Machine-learning estimates, not calculations

Within ML-predicted r2SCAN+rVV10, barium fluoride (111)/strontium hydride (001) is found to have a work of separation W_sep of 0.54 J/m^2.

lithium chloride (100)/Bi2GeTe4(0001) was studied in ML-predicted r2SCAN+rVV10, where its work of separation W_sep equals 0.22 J/m^2.

P63/m Ti3Se4(11-20) on R-3m MoB2(10-11) was studied in ML-predicted r2SCAN+rVV10, where its work of separation W_sep equals 2.1 J/m^2.

Hf5Te4(110)/strontium orthotitanate (001) was studied in ML-predicted r2SCAN+rVV10 (remark: this method failed a lab check: work of separation), where its work of separation W_sep equals 1.06 J/m^2.

Within ML-predicted r2SCAN+rVV10, bismuth oxyiodide (001)/cesium bromide (100) is found to have a work of separation W_sep of 0.15 J/m^2.

the lanthanum(111)–Ta-ended tungsten carbide-structured tantalum nitride (0001) interface was studied in ML-predicted r2SCAN+rVV10 (remark: this method has passed no lab check, and failed one on pairs that react), where its work of separation W_sep equals 3.14 J/m^2.

ScAlN2(010) [wurtzite (10-10)]/lithium selenide (110) was studied in ML-predicted r2SCAN+rVV10, where its work of separation W_sep equals 1.07 J/m^2.

Within ML-predicted r2SCAN+rVV10, Im-3m Na(110) on 4H SiC(10-10) (remark: this method failed a lab check: work of separation) is found to have a work of separation W_sep of 1.65 J/m^2.

Within ML-predicted r2SCAN+rVV10, NbIr(110)/gold(110) is found to have a work of separation W_sep of 3.36 J/m^2.

Within ML-predicted r2SCAN+rVV10, Pm-3n Nb3Pt(110) on P-6m2 ZrTe(10-10) is found to have a work of separation W_sep of 2.14 J/m^2.

TiRu(110)/Ag2BaSnS4(010) was studied in ML-predicted r2SCAN+rVV10 (remark: this method failed a lab check: work of separation), where its work of separation W_sep equals 2.47 J/m^2.

Mo(110) on VC(110) (rock salt structure) was studied in ML-predicted r2SCAN+rVV10 (remark: this method has passed no lab check, and failed one on pairs that react), where its work of separation W_sep equals 5.42 J/m^2.

lead sesquioxide (100)/yttrium chromite (001) was studied in ML-predicted r2SCAN+rVV10, where its work of separation W_sep equals 1.29 J/m^2.

Within ML-predicted r2SCAN+rVV10, cubic tantalum nitride (100)/Nb2AlC(0001) is found to have a work of separation W_sep of 3.88 J/m^2.

Fd-3m TiW(100) [bcc (100)] on F-43m SiC(111)A was studied in ML-predicted r2SCAN+rVV10 (remark: this method failed a lab check: work of separation), where its work of separation W_sep equals 5.24 J/m^2.

Within ML-predicted r2SCAN+rVV10, P-3m1 SrZn2P2(0001) on R3c Ag3AsSe3(11-20) is found to have a work of separation W_sep of 0.74 J/m^2.